# A fitted model's guesses for possibly hypothetical materials (not calculations)

Calculations on Dy$_{5}$Sc$_{4}$ZnC$_{2}$S$_{5}$ [#123] with ML-DFT (r2SCAN) (remark: 4f levels left out) yield an estimated bandgap energy of 0.00 eV. Calculations on Ti$_{3}$Mn$_{6}$Ga$_{3}$Os$_{6}$Rh$_{2}$ [#12] with ML-DFT (r2SCAN) yield an estimated bandgap energy of 0.00 eV. With ML-r²SCAN+U, we obtain for KLaCu$_{2}$F$_{8}$ [#97] an estimated bandgap energy of 3.59 eV. Calculations on Ca15PdTh8O32 [P1] with ML-DFT (r2SCAN) yield an estimated bandgap energy of 1.84 eV. Calculations on Si$_{2}$HfO$_{6}$ [#60] with ML-r²SCAN+U yield an estimated bandgap energy of 5.80 eV. With ML-r²SCANh, we obtain for IrNb$_{3}$(PO$_{4}$)$_{6}$ [#146] an estimated bandgap energy of 2.16 eV. With ML-r²SCAN+rVV10, we obtain for TiCoNi$_{2}$Sb$_{4}$ [#10] an estimated bandgap energy of 0.00 eV. Calculations on ScHf$_{3}$C$_{4}$ [#13] with ML-DFT-PBEsol yield an estimated bandgap energy of 0.00 eV. With ML-DFT (r2SCAN), we obtain for BaAg$_{2}$SiO$_{4}$ [#121] an estimated bandgap energy of 1.03 eV. Calculations on Y$_{6}$SnAs$_{3}$Sb$_{2}$ [#10] with ML-DFT (r2SCAN) yield an estimated bandgap energy of 0.00 eV. Calculations on Hf2TaAg [P4/mmm] with ML-DFT (r2SCAN) yield an estimated bandgap energy of 0.00 eV. Calculations on Hf$_{6}$TiLu$_{11}$O$_{48}$ [#8] with ML-r²SCAN+rVV10 yield an estimated bandgap energy of 0.78 eV. With ML-r²SCAN+rVV10, we obtain for Cr$_{3}$VI$_{3}$ [#11] an estimated bandgap energy of 0.00 eV. With ML-vdW-DF3-opt2, we obtain for La2ThPd3C4 [P-3m1] an estimated bandgap energy of 0.00 eV. With ML-DFT (r2SCAN), we obtain for Sc6GeS5 [P6322] an estimated bandgap energy of 0.00 eV. With ML-DFT (r2SCAN), we obtain for V$_{6}$AlSn [#200] an estimated bandgap energy of 0.00 eV.